ML estimates for real and hypothetical materials

ML-r2SCAN meta-GGA gives monoclinic PuSr$_{2}$CsO$_{6}$ in P2$_{1}$/c a formation energy of -2.75 eV per atom.

ML-r2SCAN meta-GGA gives VIr5Sn4 in P4/mmm an estimated band gap of 0.00 eV.

ML-r2SCAN meta-GGA predicts that orthorhombic Co$_{4}$Ag$_{5}$Si$_{6}$(100) surface in Immm has a work function of 4.58 eV.

ML-r2SCAN meta-GGA predicts that monoclinic VLa$_{2}$N$_{3}$(201) surface in C2/c has a surface energy of 1.23 J/m².

ML-r2SCAN+rVV10 gives orthorhombic BaSb$_{2}$Te$_{4}$(101) surface in Pnma an ionization potential of 4.89 eV.

an ML model of a dielectric-dependent hybrid + spin-orbit coupling predicts that SrZr0.5Ti0.5O3/KNbO3 on Ba0.5Sr0.5Sn0.25Ge0.75O3(001) (remark: this method failed a lab check) has a hole barrier from the first layer into the second of -0.15 eV.

ML-r2SCAN meta-GGA predicts that tetragonal Ni$_{2}$YGe$_{2}$ in P4/nmm has a plasma frequency of 4.82 eV.

ML-r2SCAN meta-GGA gives triclinic W$_{3}$In$_{3}$Ti$_{3}$N$_{4}$O$_{2}$(211) surface in P$\bar{1}$ a work function of 3.88 eV.

ML-r2SCAN+rVV10 gives Cd7MoS2O7 in P2/c (temperature: 300) a mean lattice thermal conductivity with one isotope of each element at 300 K by the Boltzmann equation in r2SCAN of 1.39 W/(m K).

ML-r2SCAN meta-GGA gives (Mo,Po)O$_{x}$-inserted amorphous SiO$_{2}$/HfO$_{2}$ (inserted cations: 75% Mo, 25% Po) (remark: a learned potential made the glass; this method failed a lab check; the HfO2 is largely crystalline) a threshold shift of -0.629 V.

ML-r2SCAN meta-GGA predicts that SrLa2MnO6 in Pc has a hole mass of 5.2 m_e.

ML-r2SCAN meta-GGA gives orthorhombic Ni$_{2}$LaY in Amm2 a formation energy of -0.29 eV per atom.